Approximate values: calculated results with some random noise added.

Q: What is the approximate HSE06 charge-state transition level (1-/2-) referenced to the VBM for the antimony vacancy (VSb) in GaSb (remark: v_Sb(-1) can rearrange into a lower defect; v_Sb(-2) can rearrange into a lower defect; v_Sb can rearrange into a lower defect; at or just beyond a band edge in HSE06)? A: about 1.36 eV.
Applied to a complex of the aluminum vacancy and fluorine on the oxygen site (VAl–FO) in theta-Al₂O₃ (C2/m), approximate HSE06 gives the charge-state transition level (1+/0) referenced to the VBM as 0.79 eV.
Estimated charge-state transition level (1+/0) referenced to the VBM for Mg on Si's site next to interstitial O in β-Si3N4 (P63/m) (remark: Mg_Si–O_i(+1) can rearrange into a lower defect; Mg_Si–O_i(0) can rearrange into a lower defect; Mg_Si–O_i can rearrange into a lower defect) (approximate HSE06): about 0.08 eV.
Approximate r2SCAN charge-state transition level (1-/2-) referenced to the VBM for a complex of a lattice vacancy and substitutional tin (VC–SnC) in C (Fd3̄m): 2.78 eV.
In the case of a complex of the oxygen vacancy and nitrogen on the oxygen site (VO–NO) in quartz-type GeO₂ (remark: N_O–v_O(+1) has rearranged away from the named sites; N_O–v_O(0) has rearranged away from the named sites), the charge-state transition level (1+/0) referenced to the VBM from approximate r2SCAN is about 2.73 eV.
The approximate HSE06 result for the charge-state transition level (3+/1+) referenced to the VBM of a complex of sulfur on the oxygen site and fluorine on the oxygen site (SO–FO) in monoclinic HfO₂ (P2₁/c) (remark: a level of F_O–S_O may be missing) is 1.88 eV.
In the case of a complex of substitutional selenium and substitutional bismuth (SeSi–BiSi) in Si, the charge-state transition level (1+/0) referenced to the VBM from approximate HSE06 is 0.9 eV.
Method: approximate PBE0; property: acceptor ionization energy (0/1-); structure: Si on Al's site next to Ti on Al's site in α-Al2O3 (R-3c); value: about 7.47 eV.
The charge-state transition level (2+/1+) referenced to the VBM that approximate HSE06 assigns to a complex of the nitrogen vacancy and a silicon-on-nitrogen antisite (VN–SiN) in beta-Si₃N₄ (P6₃/m) is 1.7 eV.
Property: charge-state transition level (1-/2-) referenced to the VBM; system: a complex of tantalum on the tungsten site and phosphorus on the selenium site (TaW–PSe) in 2H-WSe₂; approximate HSE06 value: 0.91 eV.
Evaluating the acceptor ionization energy (0/1-) for a complex of nitrogen on the oxygen site and magnesium on the hafnium site (NO–MgHf) in o-HfO₂ (Pca2₁) (remark: the host may rearrange around Mg_Hf–N_O(0); Mg_Hf–N_O(-1) has rearranged away from the named sites; the host may rearrange around Mg_Hf–N_O(-1)) with approximate PBE0 gives 2.7 eV.
Method: approximate r2SCAN; property: charge-state transition level (1-/2-) referenced to the VBM; structure: a complex of zinc on the aluminum site and titanium on the aluminum site (ZnAl–TiAl) in AlN (remark: at or just beyond a band edge in HSE06); value: 5.02 eV.
Within approximate PBE0, the charge-state transition level (1+/0) referenced to the VBM for a complex of nitrogen on the oxygen site and aluminum on the silicon site (NO–AlSi) in α-quartz SiO₂ (P3₂21) comes to 2.41 eV.
